Estimates for ideal, clean interfaces

a film of orthorhombic LaLuO<sub>3</sub> (111) on cubic InAs (110) was studied in ML-r2SCAN+rVV10, where its work of separation (WoS) equals 0.59 J m⁻².

a film of bct In (101) on 1:2 ordered perovskite Ba<sub>3</sub>MgNb<sub>2</sub>O<sub>9</sub> (01-11) was studied in ML-r2SCAN+rVV10 (remark: this method failed a lab check: work of separation), where its work of separation (WoS) equals 0.75 J m⁻².

CuZn (110) in contact with CaTiO<sub>3</sub> (100) (orthorhombic perovskite type) was studied in ML-r2SCAN+rVV10 (remark: this method failed a lab check: a work of adhesion's change between two substrates), where its interfacial cleavage energy equals 0.91 J m⁻².

Within ML-r2SCAN+rVV10, a film of eulytine-type Bi<sub>4</sub>Ge<sub>3</sub>O<sub>12</sub> (110) on sillenite-type Bi<sub>12</sub>SiO<sub>20</sub> (110) is found to have a work of separation (WoS) of 1.07 J m⁻².

Within ML-r2SCAN+rVV10, a film of orthorhombic Cr<sub>3</sub>C<sub>2</sub> (001) on body-centered cubic Nb (110) is found to have a work of separation (WoS) of 5.25 J m⁻².

Within ML-r2SCAN+rVV10, a film of rhombohedral InF<sub>3</sub> (10-14) on cubic ZnTe (110) is found to have a work of separation (WoS) of 0.82 J m⁻².

a film of delafossite PtCoO<sub>2</sub> (0001) on rhombohedral Zr<sub>3</sub>O (10-11) was studied in ML-r2SCAN+rVV10, where its work of separation (WoS) equals 6.2 J m⁻².

Within ML-r2SCAN+rVV10, a film of rhombohedral NaTmS<sub>2</sub> (10-14) on cubic NaCl (100) is found to have a work of separation (WoS) of 0.75 J m⁻².

Within ML-r2SCAN+rVV10, a film of tetragonal Nb<sub>4</sub>O<sub>5</sub> (201) on 4H-CdBr<sub>2</sub> (0001) [4H polytype] (remark: this method failed a lab check: work of separation) is found to have a work of separation (WoS) of 0.45 J m⁻².

Pt(001) on SiC(10−10) (4H structure) was studied in ML-r2SCAN+rVV10 (remark: this method failed its lab check), where its interfacial cleavage energy equals 3.99 J m⁻².

a film of tetragonal Nb<sub>4</sub>N<sub>5</sub> (001) on full-Heusler Co<sub>2</sub>MnSn (100) was studied in ML-r2SCAN+rVV10, where its work of separation (WoS) equals 3.59 J m⁻².

Within ML-r2SCAN+rVV10, a film of tetragonal MoSi<sub>2</sub> (110) on hexagonal ZnS (0001)A (remark: this method failed a lab check: work of separation) is found to have a work of separation (WoS) of 1.27 J m⁻².